Machine-learning estimates, not calculations

Formula	Theory	Remark	Work of separation [J/m²]
Au(001) on Ni2Si(100) (Co2Si structure)	ML-predicted r2SCAN+rVV10	this method has passed no lab check, and failed one on pairs that react	2.7
P63/mmc Ru(10-10) on P6/mmm TiB2(10-12)	ML-predicted r2SCAN+rVV10	-	4.9
Pt3Ge(101) covered by Co2AlSi2(01-11)	ML-predicted r2SCAN+rVV10	-	3.3
scheelite-type SrMoO4(001)–K(110) interface	ML-predicted r2SCAN+rVV10	this method failed a lab check: a work of adhesion's change between two substrates	0.5
MoP(10-11) covered by ZrN(100)	ML-predicted r2SCAN+rVV10	-	2.7
I4/m Nb5Te4(110) on P4/mbm RbAlF4(001)	ML-predicted r2SCAN+rVV10	this method failed a lab check: work of separation	0.1
WO3(001) covered by CdCN2(01-12)	ML-predicted r2SCAN+rVV10	-	0.5
Ag(110) covered by Zr3O(0001)	ML-predicted r2SCAN+rVV10	-	2.9